ML estimates for possibly hypothetical materials (not simulated directly):

triclinic Sr3Y3ZrScTe16 (space group P1), at 300 kelvin by ML-r2SCAN+rVV10 -> κL (isotopically pure) 0.83 W/(m K)
amorphous SiO2/HfO2 with a mixed-oxide dipole layer (75% Tb, 25% Ca) by ML-DFT-r2SCAN (remark: a learned potential made the glass; this method failed a lab check; the HfO2 is largely crystalline) -> change in threshold voltage -0.559 V
CuZnAlSe3 (space group Cm) by ML-DFT-r2SCAN -> κL (avg., isotopically pure, 300 K, r2SCAN-BTE) 7.9 W/(m K)
cubic Sm3Yb5O12 (space group Ia-3d) by ML-DFT-HSE06 (remark: 4f levels left out) -> predicted band-gap energy 4.61 eV
ZrSi2(010)/ZnSe(100) Schottky contact by ML-r2SCAN+rVV10 with HSE06 band edges (remark: this method failed a lab check) -> Ec − EF at the interface 0.92 eV
monoclinic FeNi3Ge4 (space group Pm) by ML-DFT-r2SCAN -> K0 135 GPa
GaN(000-1)/WIr3 interface by ML-r2SCAN with HSE06 band edges (remark: this method failed a lab check) -> Ec − EF at the interface 1.39 eV
In0.75Ga0.25As0.1875P0.8125–In0.5Al0.1875Ga0.3125As0.8125P0.1875 heterointerface grown on InP(001) by ML-HSE06+SOC (remark: this method failed a lab check) -> band offset VBM(In0.75Ga0.25As0.1875P0.8125) − VBM(In0.5Al0.1875Ga0.3125As0.8125P0.1875) -0.14 eV
monoclinic Na3Sr2Ag2F14 (space group Cm) by ML-DFT-r2SCAN -> mh 18.4 mₑ
trigonal Ba6Li2TaNbO12 (space group P3m1) by ML-DFT-r2SCAN (remark: without LO-TO splitting) -> ω_max(Γ) 787 cm^-1
cubic C(111) on top of NaF(100), fit 2 by ML-r2SCAN+rVV10 (remark: this method failed a lab check) -> work of separation 0.31 J m-2
amorphous Al76Y15Zr9 oxide by ML-r2SCAN+rVV10 (remark: a learned potential made the glass) -> E-modulus 142 GPa
La2BaRhO6 (space group R-3) by ML-r2SCAN+U and HSE06 -> optical permittivity ε_opt 5.01
tetragonal Rb2CaBaSb2 (space group P-4m2) by ML-DFT-HSE06 -> predicted band-gap energy 1.91 eV
rhombohedral RbAcS2 (space group R3) by ML-DFT-r2SCAN -> rigidity modulus 18.8 GPa
amorphous Ge40As8S43Te9 by ML-r2SCAN with HSE06's shift (remark: a learned potential made the glass; this method failed a lab check) -> predicted Eg (Tauc) 1.08 eV